ML-HSE06+SOC predicts that the junction between InGaAs (56.25% In) and In$_{0.75}$Ga$_{0.25}$As$_{0.5}$P$_{0.5}$, pseudomorphic on AlAs(001) (remark: this method failed a lab check) has a hole barrier from the first layer into the second of 0.2 eV.

ML-hybrid DFT (HSE06) gives BaCa$_2$Hf$_2$O$_7$ [I4/mmm] an electronic permittivity of 3.8.

ML-DFT (PBEsol) gives CaCuGe [P4/mcc] a resistivity at 300 K of 21 μΩ cm.

ML-DFT (r2SCAN) gives La$_2$Ga$_3$ [Immm] a shear modulus of 36 GPa.

ML-hybrid DFT (HSE06) predicts that K$_2$Tl$_2$SnBr$_6$ [P$\bar{1}$] has an estimated band gap of 3.2 eV.

ML-r2SCAN+rVV10 gives bilayer MgSeS3(H2S) (remark: this method failed a lab check) a work of separation of 0.24 J/m².

an ML model of the study of a defect (r2SCAN, against HSE06's band edges) predicts that B at the Si position (B$_{Si}$) in silicon carbide (SiC) [P3m1] (remark: further charges may be stable) has a defect's formation energy in mid-gap, under the growth that favours it of 1.5 eV.

ML-DFT (r2SCAN) gives Li$_2$Ca$_4$ScPd [Pm] a resistivity at 300 K of 41 μΩ cm.